Machine-learning estimates for possibly hypothetical materials (not simulated directly).

Crystal  Space group  Case  Method  Remark  Result
Rb6TcC3O9F  I-43m  -  ML-r2SCAN+rVV10  -  valence-band hole effective mass 38 m0
Si23.3Zn11.1Ti2.6O63 glass  -  -  ML-r²SCAN  a learned potential made the glass  energy of formation (E_form) -2.7 eV/atom
Ta17.9Zr7Hf5.5O69.7 glass  -  -  ML-r²SCAN  a learned potential made the glass  static dielectric constant ε_0 20
Sn2CaSrTe4  P2/m  -  ML-r2SCAN+rVV10  -  m_e* 0.3 m0
Be2AgBO4  P-1  -  ML-r²SCAN  -  heat of formation -2.3 eV/atom
amorphous Co36B19Fe36P9  -  -  ML-r²SCAN  a learned potential made the glass  material density 7.5 g/cm³
amorphous Ti10Se48Te42  -  -  ML-r2SCAN with HSE06's shift  a learned potential made the glass; this method failed a lab check  predicted E_g (Tauc) 0.8 eV
tungsten(110)/vanadium pentoxide (001) interface  -  -  ML-r2SCAN+rVV10  this method failed a lab check  W_sep 2.5 J/m2
Al0.5Ga0.5As0.625P0.375/gallium arsenide heterojunction, coherently strained to (001)-oriented GaAs  -  -  ML-HSE06+SOC  this method failed a lab check  valence band discontinuity ΔE_v (positive if higher in Al0.5Ga0.5As0.625P0.375) -0.4 eV
MgI2O8  C2/m  -  ML-HSE06  -  predicted band-gap energy 3.5 eV
GaBa2Ge3  Fmmm  (001) face  ML-r²SCAN  -  work function 2.2 eV
fcc Sn  -  Hf as a dilute alloying solute  ML-r²SCAN  -  heat of solution ΔH_sol from the pure element 0.8 eV
SrCaGe(001) covered by silver(111), lattice match 2  -  -  ML-r2SCAN+rVV10  this method failed a lab check  W_sep 1.3 J/m2
CuGa2Ce3I12Br6  C2  -  ML-HSE06  -  predicted band-gap energy 2.0 eV
Ca2MgAg3  P63/mmc  -  ML-r²SCAN  -  plasma frequency ω_p 4.8 eV
CrGeSN  P4/mmm  -  ML-r²SCAN  -  plasma frequency ω_p 5.5 eV